Estimates, from a fitted model

# ML-estimated fundamental band gap [eV]; ML-estimated formation enthalpy [eV atom⁻¹]; ML-estimated melting point T_m [kelvins]; ML-estimated volume per atom [Å³]
Cs2YH6: 4.2, -0.42, 860, 20.1
K0.05Na1.95Se: 2.2, -1.22, 1300, 26.4
Mn2SeCl2O7: 2.2, -1.29, 660, 16.62
KBi0.9Sc0.1Se2: 0.9, -0.86, 1100, 29.9
AlTlTe2: 1.3, -0.52, 1100, 30.8
Li2Nb4O11: 3.7, -2.82, 1600, 11.39
CuSbPbS0.3Se2.7 (Pmn2_1, No. 31): 0.9, -0.34, 820, 25.4
Nd1.8Er0.2Pt2O7: 1.8, -2.18, 2000, 12.72
Cs5Au3Br15: 1.8, -1.04, 660, 35.4
NaInS0.37Se1.63: 2.6, -0.98, 1100, 23.9
Al8CdTe13: 2.1, -0.65, 1200, 31.9
CaTi3Se7: 0.29, -1.36, 1400, 22.3
Cd2YYbO6: 3.1, -2.59, 1900, 13.45
ZnN0.2O0.8: 2.7, -1.41, 1900, 12.21
YGa2.91La0.09S6: 2.7, -1.34, 1300, 21.6
In4SnO7: 2.9, -1.80, 1700, 13.56
CsTi2P3O12: 3.3, -2.83, 1400, 13.52
NdZnB4.5Mn0.5O10 (P2_1/c, No. 14): 3.9, -2.79, 1400, 9.48
Sr2CePO6: 3.1, -3.38, 2100, 14.51
InYBr6: 3.7, -1.62, 800, 32.4
Sb2Se2.38S0.62: 1.2, -0.26, 830, 26.5
Bi2SeAs2O11: 3.6, -1.28, 1100, 13.53
W0.99Ru0.01S2: 2.0, -0.89, 1700, 17.77
Fe1.98Ga0.02O3: 2.2, -1.71, 1800, 10.10